Read every value below as a machine-learned estimate of what the stated method would give, not as a calculation or measurement. Some random noise has been added.

The relaxed interfacial work of separation obtained with ML-r2SCAN+rVV10 for Pb (111) on MgF2 (110) with an amount of phosphorus equivalent to 1.21 ML trapped beneath the film (remark: this method failed a lab check: a work of adhesion's change between two substrates) is 0.4 J m⁻².
Question: For Pt (111) on VN (001) with 7.6e14 atoms/cm² of oxygen trapped beneath the film (remark: this method has passed no lab check, and failed one on pairs that react), what is the separation energy per unit area (after relaxation, impurity kept on the side that minimizes the energy) in ML-r2SCAN+rVV10? Answer: about 0.85 J m⁻².
At the ML-r2SCAN level, the relaxed work of separation for the Ag (111)/B-terminated TiB2 (0001) interface with an amount of carbon equivalent to 0.14 ML (remark: not checked against measurements) is 1.7 J m⁻².
Property: relaxed separation work; system: Mg (0001) on W-terminated WC (0001) with oxygen at 1.29 monolayer coverage where the two meet (remark: not checked against measurements); ML-r2SCAN value: about 1.2 J m⁻².
For Al-terminated AlB2 (0001) covered first with fluorine impurities at 5.7e14 cm⁻² and then with In (101) (remark: this method has passed no lab check, and failed one on pairs that react), we find the ML-r2SCAN+rVV10 relaxed work of separation (cost per unit area of detaching the film, with the impurity on the more favourable face) to be 0.56 J m⁻².
Applied to the interface between In (101) and B-terminated TaB2 (0001) containing 2.7 carbon atoms per square nanometre (remark: not checked against measurements), ML-r2SCAN gives the work of separation (relaxed, with the impurity staying on whichever surface gives the lower energy) as 1.3 J m⁻².
The work of separation (relaxed, with the impurity staying on whichever surface gives the lower energy) obtained with ML-r2SCAN for a film of Ir (111) on baddeleyite-type ZrO2 (-111) with hydrogen at 1/4 monolayer coverage at the interface (remark: not checked against measurements) is about 0.8 J m⁻².
Here the work of adhesion (energy per area to part the interface into relaxed surfaces, leaving the impurity where the energy is lower) for Os (0001) on WO3 (001) with 4.6e14 atoms/cm² of boron trapped beneath the film (remark: this method failed a lab check: a work of adhesion's change between two substrates) is given by ML-r2SCAN+rVV10 as 1.3 J m⁻².
ML-r2SCAN predicts the relaxed film-substrate work of separation for an interface holding fluorine at a coverage of 0.35 ML between Cu (001) and NiSi (011) (remark: not checked against measurements) to be 0.5 J m⁻².
ML-r2SCAN+rVV10 relaxed adhesion energy (work per area to split the interface, minimized over which surface keeps the impurity) for the Na (110)/LaAlO3 (11-20) junction incorporating titanium at 0.83 monolayer coverage (remark: this method failed a lab check: a work of adhesion's change between two substrates): 0.65 J m⁻².
What does ML-r2SCAN+rVV10 give for the work of adhesion (energy per area to part the interface into relaxed surfaces, leaving the impurity where the energy is lower) of Cu (111)/Ni2Si (210) with an amount of boron equivalent to 0.36 ML between film and substrate (remark: this method has passed no lab check, and failed one on pairs that react)? about 3.4 J m⁻².
The value we adopt for the ML-r2SCAN+rVV10 relaxed work of separation (impurity left on the energetically preferred surface) of the Nb (110)-on-LaScO3 (010) interface carrying boron at a coverage of 0.33 ML (remark: this method failed a lab check: a work of adhesion's change between two substrates) is 2.35 J m⁻².
For the interfacial work of separation of the interface between Al3Sc (111) and C54-type TiSi2 (111) containing 9.6e14 atoms/cm² of nitrogen (remark: not checked against measurements), ML-r2SCAN yields about 1.2 J m⁻².
